Output of a DFT surrogate (not first-principles results).

When Th₂N₂Al (C2/c, No. 15) is calculated with ML-DFT-r2SCAN, the predicted band gap is 0.00 eV. We ran ML-DFT-PBEsol on a (001) slab of In-Ga-Fe-Ni compound In₃Ga₆Fe₅Ni₁₂ (P4/mmm, No. 123) and found that its surface energy is 1.26 J/m2. When Mg2TiFeB4O12 (P63) is calculated with ML-DFT-r2SCAN, the predicted band gap is 0.32 eV. When NaMoAsO₆ (P4₂nm, No. 102) is calculated with ML-r2SCAN+rVV10, the predicted band gap is 1.50 eV.